Estimated by a model fitted to DFT

[ML-predicted r²SCAN+rVV10] TeO₂(110) grown on BaTe₃(100): ideal work of separation (W_sep) = 0.53 J m-2
[ML-predicted r²SCAN+rVV10] Na(110) on C-ended Ti3AlC(001) (antiperovskite structure) (remark: this method has passed no lab check, and failed one on pairs that react): separation work = 0.94 J m-2
[ML-predicted r²SCAN+rVV10] F-43m YPtSb(110) on Pn-3m Ag2O(100): ideal work of separation (W_sep) = 2.86 J m-2
[ML-predicted r²SCAN+rVV10] Ir(111) grown on NaNO₃(101̄4) (remark: this method failed a lab check: work of separation): ideal work of separation (W_sep) = 0.61 J m-2
[ML-predicted r²SCAN+rVV10] ZrSi₂(001) grown on SrTl(100): ideal work of separation (W_sep) = 1.43 J m-2
[ML-predicted r²SCAN+rVV10] ZrO2-terminated BaZrO₃(001)/CoAl(110) interface (remark: this method failed a lab check: a work of adhesion's change between two substrates): separation work = 1.25 J m-2
[ML-predicted r²SCAN+rVV10] ZrN(100) grown on MgAl₂C₂(101̄1) (remark: this method failed a lab check: work of separation): ideal work of separation (W_sep) = 2.28 J m-2
[ML-predicted r²SCAN+rVV10] Cu₆Sn₅(100) grown on Nb₃Si₂(100): ideal work of separation (W_sep) = 2.83 J m-2
[ML-predicted r²SCAN+rVV10] Mg-terminated MgB₂(0001)/TiN(001) interface (remark: this method has passed no lab check, and failed one on pairs that react): separation work = 1.06 J m-2
[ML-predicted r²SCAN+rVV10] Ru(101̄1) grown on RbHoSe₂(0001) (remark: this method failed a lab check: work of separation): ideal work of separation (W_sep) = 0.46 J m-2
[ML-predicted r²SCAN+rVV10] Y₂C(0001) grown on LaH₂(111): ideal work of separation (W_sep) = 1.41 J m-2
[ML-predicted r²SCAN+rVV10] K(100) grown on CoPt(101): ideal work of separation (W_sep) = 1.49 J m-2
[ML-predicted r²SCAN+rVV10] Ti₅Si₃(101̄0) grown on Ta₂Se(001): ideal work of separation (W_sep) = 1.99 J m-2
[ML-predicted r²SCAN+rVV10] Pt₆Si₅(001) grown on rhombohedral InSe(0001) (remark: this method failed a lab check: work of separation): ideal work of separation (W_sep) = 0.61 J m-2
[ML-predicted r²SCAN+rVV10] K₂Te(111) grown on BiO₂(100): ideal work of separation (W_sep) = 0.98 J m-2
[ML-predicted r²SCAN+rVV10] Fd-3m LiGa(100) on Im-3m Li(111): ideal work of separation (W_sep) = 1.45 J m-2